Calculated results with some random noise added

{"compound": "wurtzite gallium mononitride", "space_group": "P63mc", "system": "F_i-P_N associate", "method": "approximate hybrid DFT (HSE06)", "remark": "F_i can rearrange into a lower defect", "association energy for (P_N–F_i)^3+ formed from P_N^+ + F_i^+ + h⁺ (positive means attraction) [eV]": 2.91}
{"compound": "wurtzite aluminium nitride", "system": "Ca_Al-B_Al associate", "method": "approximate hybrid DFT (HSE06)", "association energy for EF at midgap (positive means attraction) [eV]": 0.37}
{"compound": "baddeleyite-type hafnium(IV) oxide", "system": "V_O-F_O associate", "method": "approximate hybrid DFT (HSE06)", "association energy for (F_O–V_O)^3+ formed from F_O^+ + V_O^2+ (positive means attraction) [eV]": -0.38}
{"compound": "cubic magnesium monoxide (MgO)", "space_group": "Fm-3m", "system": "V_Mg-N_O associate", "method": "approximate hybrid DFT (HSE06)", "remark": "N_O–v_Mg can rearrange into a lower defect", "association energy for (N_O–V_Mg)^- formed from N_O^+ + V_Mg^2- (positive means attraction) [eV]": 1.04}
{"compound": "4H-carborundum", "system": "Ti_Si-O_C associate", "method": "approximate hybrid DFT (HSE06)", "association energy for EF at the VBM (positive means attraction) [eV]": 0.66}
{"compound": "monoclinic ordered Hf0.5Zr0.5O2", "space_group": "Pc", "system": "Y_Hf-N_O associate, alloy in an ordered configuration", "method": "approximate hybrid DFT (HSE06)", "remark": "N_O–Y_Hf(+1) is lower with its parts further apart", "association energy for (N_O–Y_Hf)^+ formed from N_O^2+ + Y_Hf^- (positive means attraction) [eV]": 0.32}
{"compound": "θ-aluminum(III) oxide", "system": "Mg_Al-Hf_Al associate", "method": "approximate hybrid DFT (HSE06)", "association energy for (Hf_Al–Mg_Al)^2- formed from Hf_Al^- + Mg_Al^- (positive means attraction) [eV]": -0.23}
{"compound": "alpha-quartz SiO2", "space_group": "P3221", "system": "C on Si's site next to interstitial K", "method": "approximate hybrid DFT (HSE06)", "association energy for (C_Si–K_i)^+ formed from C_Si^0 + K_i^+ (positive means attraction) [eV]": 0.07}
{"compound": "monoclinic ZrO2", "space_group": "P21/c", "system": "Sc on Zr's site next to Si on Zr's site", "method": "approximate hybrid DFT (HSE06)", "remark": "the host may rearrange around Sc_Zr–Si_Zr(+1)", "association energy for (Sc_Zr–Si_Zr)^+ formed from Sc_Zr^0 + Si_Zr^+ (positive means attraction) [eV]": 0.31}
{"compound": "hexagonal boron nitride", "system": "V_B-Mg_B associate", "method": "approximate hybrid DFT (HSE06)", "remark": "Mg_B–v_B(-2) may not be converged; Mg_B–v_B can rearrange into a lower defect; v_B can rearrange into a lower defect", "association energy for (Mg_B–V_B)^2- formed from Mg_B^- + V_B^- (positive means attraction) [eV]": 1.95}
{"compound": "c-elemental silicon", "system": "Te_Si-Pt_Si associate", "method": "approximate hybrid DFT (HSE06)", "association energy for EF at the VBM (positive means attraction) [eV]": 0.23}
{"compound": "monoclinic indium gallium zinc oxide (InGaZnO4)", "space_group": "P2/m", "system": "Si_Ga-N_O associate, alloy in an ordered configuration", "method": "approximate hybrid DFT (HSE06)", "remark": "the host may rearrange around N_O(+2)", "association energy for (N_O–Si_Ga)^3+ formed from N_O^2+ + Si_Ga^+ (positive means attraction) [eV]": -0.44}
{"compound": "CaF2", "space_group": "Fm-3m", "system": "O on F's site next to interstitial F", "method": "approximate hybrid DFT (HSE06)", "remark": "O_F–F_i(+2) has rearranged away from the named sites; the host may rearrange around O_F(+2); the host may rearrange around F_i(+1)", "association energy for Fermi level at the host's own trapped hole's level (positive means attraction) [eV]": 1.14}
{"compound": "bixbyite In2O3", "space_group": "Ia-3", "system": "F on O's site next to interstitial F", "method": "approximate hybrid DFT (HSE06)", "remark": "F_i can rearrange into a lower defect", "association energy for (F_O–F_i)^0 formed from F_O^+ + F_i^- (positive means attraction) [eV]": 0.72}